Output of a DFT surrogate for real and hypothetical materials

We ran ML-r2SCAN+rVV10 on the (3-1-21) Mg3Ga4 surface (R-3) and found that its vacuum work function is 3.92 eV.
We ran ML-HSE06 + spin-orbit coupling on the In0.4375Ga0.5625As0.75Sb0.25/ZnxCd1−xSe (x = 0.1875) heterojunction, pseudomorphic on GaSb(001) (remark: this method failed a lab check) and found that its VBO (In0.4375Ga0.5625As0.75Sb0.25 − Zn0.1875Cd0.8125Se) is 1.06 eV.
When P63/mmc Hf2S(10-12) on P63/mmc Ru(10-10), fit 3 is calculated with ML-r2SCAN+rVV10 (remark: this method failed a lab check), the W_sep is 5.05 J m-2.
When non-crystalline Te0.57La0.18Al0.13Pb0.12O1.72 is calculated with ML-r2SCAN+rVV10 (remark: a learned potential made the glass), the tensile modulus is 45.6 GPa.
We ran ML-r2SCAN+rVV10 with HSE06 band edges on R-3 ZnTiO3(0001) on F-43m AlAs(110) and found that its VBO (ZnTiO3 − AlAs) is -2.75 eV.
We ran ML-r2SCAN on HgBe3I8 (Cc) and found that its bulk modulus is 8.0 GPa.
We ran ML-r2SCAN on the (100) NbZn2 surface (Fd-3m) and found that its vacuum work function is 4.11 eV.
When a neutral vacant vanadium site in VCTe (P4/nmm) (V-rich limit) is calculated with ML-r2SCAN+rVV10, the E_f is 4.05 eV.
We ran ML-HSE06 on FeNiSO(PO4)2 (Pnma) and found that its predicted band-gap energy is 3.87 eV.
When KLaS2 (R-3m) is calculated with ML-r2SCAN+rVV10, the average electron effective mass is 0.68 m_e.
We ran ML-r2SCAN+rVV10 with HSE06 band edges on a DyCl3(010)/B(01-12) heterostructure, fit 2 (remark: 4f levels left out) and found that its VBO (DyCl3 − B) is -3.45 eV.
When Ba2CuNbO6 (I4/mmm) is calculated with ML-r2SCAN, the bulk modulus is 137 GPa.
We ran ML-r2SCAN with HSE06 band edges on a HfIr3 contact on AlGaAs2(001) (remark: this method failed a lab check) and found that its n-type Schottky barrier is 0.83 eV.
We ran ML-r2SCAN+rVV10 on RuAl(110)/Ti-ended PbTiO3(100) (tetragonal perovskite structure) (remark: this method failed a lab check) and found that its W_sep is 1.73 J m-2.
We ran ML-r2SCAN on Y2ZrO5 (P21) and found that its εs is 15.3.
We ran ML-r2SCAN on the (130) surface of Pd8Ag (Cmcm) and found that its surface energy σ is 1.58 J m-2.